Estimated by a model fitted to DFT

Calculations on hexagonal TaSi2 (10-10) on top of rhombohedral NaInS2 (10-14) with ML-predicted r2SCAN+rVV10 (remark: this method failed a lab check: work of separation) yield a work of separation of 1.4 J m-2.
Calculations on trigonal Mg3Sb2 (0001) on top of cubic NaF (100) with ML-predicted r2SCAN+rVV10 yield a work of separation of 0.58 J m-2.